Surrogate-model predictions

Calculations on Mo$_{3}$Si(100)/MgAu(100) with ML-predicted r2SCAN+rVV10 yield an ideal work of separation of 2.91 J m-2.
With ML-predicted r2SCAN+rVV10, we obtain for Pd$_{2}$Si(0001)/IrGe$_{4}$(0001) an ideal work of separation of 3.12 J m-2.
Calculations on Ti$_{8}$C$_{5}$(01$\bar{1}$2)/FeNi(001) with ML-predicted r2SCAN+rVV10 yield an ideal work of separation of 3.63 J m-2.
Calculations on TaTe$_{2}$(20$\bar{1}$)/NdAlO$_{3}$(0001) with ML-predicted r2SCAN+rVV10 (remark: this method failed a lab check: work of separation) yield an ideal work of separation of 0.44 J m-2.